Approximate values from a learned model for known or invented materials (not calculations)

Q: What does ML-r²SCAN+U give for Mg₃Sn₃O₄(BO₃)₂ in No. 1?
A: The predicted volume deformation potential of the minimum direct band gap is 3.3 eV.

Q: What does ML-r²SCAN give for Ca₂ThSc₈Br₂N₈ in No. 123?
A: The minimum plasma energy ħω_p is 1.4 eV.

Q: What does ML-r²SCAN with spin–orbit coupling give for V₄Se₁₂S₄IF₃ in No. 15?
A: The r2SCAN band gap with spin-orbit coupling is 0.9 eV.

Task: estimate the ML-r²SCAN result for gadolinium titanium nickel germanide (GdTi₂Ni₄Ge₄) in No. 166.
Answer: magnetic polarization J 0.17 T